Crystal; Symmetry; Functional; Remark; Result
In₀.₁₂₅Al₀.₁₂₅Ga₀.₇₅As₀.₃₇₅P₀.₆₂₅–Al₀.₃₁₂₅Ga₀.₆₈₇₅As₀.₁₈₇₅P₀.₈₁₂₅ heterointerface, pseudomorphic on GaAs(110); -; ML-HSE06+SOC; this method failed a lab check; electron barrier from In₀.₁₂₅Al₀.₁₂₅Ga₀.₇₅As₀.₃₇₅P₀.₆₂₅ into Al₀.₃₁₂₅Ga₀.₆₈₇₅As₀.₁₈₇₅P₀.₈₁₂₅ -0.1 eV
Ba₂CuSb₂O₈; P1̄, #2; ML-r²SCAN+U; -; E_f -2.0 eV/atom